Approximate values from a learned model (not simulated directly):

When the La (001)/BaO-ended BaTiO3 (001) interface is calculated with ML-r2SCAN+rVV10 (remark: this method failed a lab check), the work of separation is 1.18 J/m². We ran ML-r2SCAN+rVV10 on the Bi (0001)/BaF2 (111) interface (remark: this method failed a lab check) and found that its work of separation is 0.21 J/m². We ran ML-HSE06 on the beryllium nickel telluride Be5NiTe6 (P4_2/mmc, no. 131) and found that its electronic permittivity is 7.28. We ran ML-HSE06 with spin–orbit coupling on the Al0.8125Ga0.1875As0.125Sb0.875/MgSe heterojunction (substrate: In0.25Al0.75As0.25Sb0.75(001)) (remark: this method failed a lab check) and found that its hole barrier from the first layer into the second is 2.06 eV. When a Ta3Tc gate on amorphous HfO2 is calculated with ML-r2SCAN (remark: a learned potential made the glass), the unrelaxed work of separation is 3.28 J/m². We ran ML-r2SCAN, quasi-harmonic to first order on the Mg-Tl-In compound Mg6TlIn3 (P2_1/m, no. 11) and found that its mean linear thermal expansion at 300 K by r2SCAN is 22.4 10⁻⁶/K. We ran ML-r2SCAN+U on FePb2PO6 (P-1, no. 2) and found that its electron effective mass is 5.8 electron masses. When the Co (0001)/C54-type TiSi2 (010) interface is calculated with ML-r2SCAN+rVV10 (remark: this method failed a lab check), the work of separation is 3.81 J/m². We ran ML-r2SCAN on the calcium–sodium anti-site defect pair in sodium calcium antimonide NaCaSb (P3_1, no. 144) (charge: 0) and found that its energy to exchange two nearby atoms is 0.47 eV. When NaKCl2 (R-3m) is calculated with ML-HSE06, the estimated band gap is 6.56 eV. We ran ML-r2SCAN+rVV10 with HSE06 band edges on the Sn (100)/YOF (0001) interface and found that its electron barrier is 3.10 eV. We ran ML-r2SCAN+rVV10 on a dilute Sb impurity in Hf (P6_3/mmc, no. 194) and found that its heat of solution from its element is -0.85 eV. We ran ML-RPBE on a (001)-oriented surface of yttrium cobalt osmium silicide Y2CoOsSi2 (P-4m2, no. 115) and found that its adsorption energy of CO by RPBE is -1.23 eV. When Be15B2Si15P32 (P-4, no. 81) is calculated with ML-LAK, the estimated band gap is 1.60 eV. When the aluminum gallium iron telluride Al2Ga6FeTe7 (R-3m, no. 166) is calculated with ML-r2SCAN+rVV10 (remark: without LO-TO splitting), the highest zone-center phonon is 389 cm⁻¹. We ran ML-r2SCAN+rVV10 with HSE06 band edges on an I4_1md NbAs (103) contact on Pnma CaZrO3 (010) (remark: this method failed a lab check) and found that its electron barrier is 2.22 eV. We ran ML-HSE06 with spin–orbit coupling on InP/Al0.5625Ga0.4375As0.3125Sb0.6875 on InP(001) (remark: this method failed a lab check) and found that its electron barrier from the first layer into the second is 0.72 eV. We ran ML-r2SCAN on the magnesium platinum oxide MgPtO3 (P2_1/c, no. 14) and found that its mean lattice thermal conductivity with one isotope of each element at 300 K by the Boltzmann equation in r2SCAN is 15.7 W/(m K). When substitutional F on the S site (FS) in GeS2 (P4_2/nmc, no. 137) (growth conditions most conducive to defect formation) is calculated with ML-r2SCAN+rVV10 with HSE06 band edges (remark: further charges may be stable), the formation energy with Fermi level in mid gap is 1.09 eV. We ran ML-r2SCAN on the (100) surface of Ti2Pt3Si5 (Cmc21) and found that its surface energy is 1.38 J/m². When the Cu3Au (111)/SrHfO3 (001) interface is calculated with ML-r2SCAN+rVV10 with HSE06 band edges, the electron barrier is 2.31 eV. We ran ML-r2SCAN on Rh(TeO4)F (C2/c) and found that its static dielectric constant is 10.7. When V2MnTe2O10 (P-1, no. 2) is calculated with ML-r2SCAN, with HSE06's ε∞, the static dielectric constant is 19.3. When 80TiO2–20SiO2 glass (mol%) is calculated with ML-HSE06 (remark: a learned potential made the glass), the estimated gap with tail states is 3.96 eV. We ran ML-r2SCAN on a neutral Sr-site vacancy (v(Sr)) in In2V2CaSrO10 (R-3, no. 148) (under strontium-rich conditions) and found that its formation energy is 10.21 eV. We ran ML-r2SCAN on glassy Fe70B11Co19 (remark: a learned potential made the glass; the modulus is about 15% above a fully relaxed glass's) and found that its Young's modulus is 160 GPa. When RbZnAsO4 (Pna21) is calculated with ML-r2SCAN, the hole mass is 8.0 m_e. When Hg4GaTe7 (P-3m1) is calculated with ML-r2SCAN+rVV10, the bulk modulus is 31.6 GPa. We ran ML-HSE06 with spin–orbit coupling on the bismuth aluminum telluride Bi3AlTe6 (R3m, no. 160) and found that its hole mass is 0.308 m_e. When Gd24Al12ReSi3 (P4/mmm) is calculated with ML-r2SCAN, the formation energy is -0.40 eV per atom. When the Sc-Al-Cu-Re compound Sc9Al3Cu12Re4 (I4/mmm, no. 139) is calculated with ML-r2SCAN, the shear modulus is 59 GPa. We ran ML-r2SCAN+rVV10 on Mg2ZnIn3Sb3S3 (Pna21) and found that its mean lattice thermal conductivity with one isotope of each element at 300 K by the Boltzmann equation in r2SCAN is 4.4 W/(m K).